Estimated by a model fitted to DFT

Q: What does ML-predicted HSE give for a Cr_i-V_C pair in 4H-silicon carbide?
A: The complex binding energy for V_C^2+ + Cr_i^1+ ⇌ (V_C–Cr_i)^3+ (energy cost of separating the pair) is 0.62 eV.

Q: What does ML-HSE give for a Li_i-Ga_i pair in β-gallium oxide in #12?
A: The complex binding energy for Ga_i^1+ + Li_i^1+ + 2 e⁻ ⇌ (Ga_i–Li_i)^0 (energy cost of separating the pair) is -0.02 eV.